ML estimates for materials that may not exist (not simulated directly):

SiO2/HfO2 (amorphous, oxide dipole layer with La/Cs = 75/25) | ML-r2SCAN (remark: a learned potential made the glass; this method failed a lab check; the HfO2 is largely crystalline) | ΔV_T: -0.960 V